ML estimates for materials that may not exist:

Q: What does ML-r²SCAN give for La2MgVN (P4/mmm)?
A: The interband ε2 (0.75 eV) is 34.7.

Q: What does ML-r2SCAN+rVV10 give for Zn3Sr4 (#166)?
A: The interband ε2 (0.75 eV) is 52.

Q: What does ML-r²SCAN give for Co3ScSi7 (#167)?
A: The interband ε2 (0.75 eV) is 16.1.

Task: estimate the ML-r²SCAN result for PtPd2YSrBa2 (#10).
Answer: interband ε2 (0.75 eV) 27.9

Task: estimate the ML-r²SCAN result for Au8Pd7Ta8Mg (#129).
Answer: interband ε2 (0.75 eV) 45.2

Q: What does ML-r²SCAN give for Ir2Bi2Mg11Y6Ba3 (#123)?
A: The interband ε2 (0.75 eV) is 38.3.

Task: estimate the ML-r²SCAN result for Al3WIr4 (P4/mmm).
Answer: interband ε2 (0.75 eV) 17.8

Task: estimate the ML-r²SCAN result for Ga5YSr4 (#123).
Answer: interband ε2 (0.75 eV) 28.4

Q: What does ML-r²SCAN give for Zn5AgSr2 (#63)?
A: The interband ε2 (0.75 eV) is 71.

Q: What does ML-r²SCAN give for Ir14Sn10CoZn7Y2 (#10)?
A: The interband ε2 (0.75 eV) is 37.3.

Q: What does ML-r²SCAN give for Rh2Cu2In (#166)?
A: The interband ε2 (0.75 eV) is 37.8.

Q: What does ML-r²SCAN give for Ir5Sc2SiB2 (#127)?
A: The interband ε2 (0.75 eV) is 17.4.

Q: What does ML-r²SCAN give for S2MoGe (Fm-3m)?
A: The interband ε2 (0.75 eV) is 15.4.

Task: estimate the ML-r²SCAN result for InZr3CN (#164).
Answer: interband ε2 (0.75 eV) 40.1

Task: estimate the ML-r²SCAN result for Rh12CaB6 (#166).
Answer: interband ε2 (0.75 eV) 54

Q: What does ML-r²SCAN give for AlLa6As2Se3 (#12)?
A: The interband ε2 (0.75 eV) is 15.6.